# Estimates from a network trained on simulations for known or invented materials

amorphous Si89Ca11 oxynitride with 56% N by ML-r2SCAN with HSE06's shift (remark: a learned potential made the glass; this method failed a lab check) => estimated Tauc optical gap 5.02 eV
HfRh contact to Ge(110) by ML-DFT (r2SCAN) => areal energy density of the interface 0.33 J m⁻²
Zr4RhZn in No. 97 by ML-DFT (r2SCAN) => estimated band gap 0.00 eV
CaGa2SnS6 in No. 146 by ML-DFT (r2SCAN) => average electron effective mass 0.42 m_e
AlIn4Ag4SnPdPt in No. 111 by ML-DFT (r2SCAN) => Drude plasma frequency 6.51 eV
SrGa2H2 in No. 164 by ML-DFT (r2SCAN) => Drude plasma frequency 1.28 eV
NiRh4Au5 in No. 123 by ML-DFT (r2SCAN) => Drude plasma frequency 5.20 eV
MnInReO7 in P-3 by ML-r2SCAN+U => ΔEf -1.76 eV/atom
Na5Ni15I8O12 in No. 2 by ML-DFT (r2SCAN) => bulk modulus B0 47.0 GPa
Hf3SbNi(1 3 0) in No. 63 by ML-DFT (r2SCAN) => E_vac − EF 4.03 eV
Na2LiGa9Si6N18 in No. 2 by ML-hybrid DFT (HSE06) => estimated band gap 4.09 eV
Ti3Au4Sn4 in No. 121 by ML-DFT (r2SCAN) => electronic dielectric constant 23.7
GeCl2 in No. 62 by ML-DD-r2SCANH => estimated band gap 4.78 eV
LaIn2O3F3(0 0 1) in No. 18 by ML-r2SCAN+rVV10 => surface energy σ 1.07 J m⁻²
SiO2 in C2221, interstitial H by ML-r2SCAN with HSE06 band edges (remark: further charges may be stable) => (-/0) thermodynamic transition level above the valence band edge 5.12 eV
crystalline Ir3Sc on amorphous HfO2 by ML-DFT (r2SCAN) (remark: a learned potential made the glass; this method failed a lab check) => effective work function 4.34 eV
Cu7H18C21BrN20 in P63mc by ML-r2SCAN+rVV10 => bulk modulus B0 29.7 GPa
Li3Al3ZnSiIr in No. 12 by ML-DFT (r2SCAN) => modulus of elasticity in shear 57 GPa
Pt3Pb3I21Br in No. 37 by ML-r2SCAN+rVV10 => isotopically pure average lattice thermal conductivity at room temperature (r2SCAN, BTE) 0.256 W m⁻¹ K⁻¹
K2RbIn3Po2S4 in No. 1 by ML-r2SCAN+rVV10 => average electron effective mass 0.28 m_e
RhIn contact to CdTe(110) by ML-DFT (r2SCAN) => areal energy density of the interface 0.74 J m⁻²
Cu2InTe3 in Imm2 by ML-r2SCAN+rVV10 => estimated band gap 0.00 eV
P63/mmc Tl(0001)/R-3m SrSn2As2(0001) interface by ML-r2SCAN+rVV10 (remark: this method failed a lab check) => W_sep 0.54 J m⁻²
MgIrZn2 in No. 63 by ML-DFT (r2SCAN) => Drude plasma frequency 5.14 eV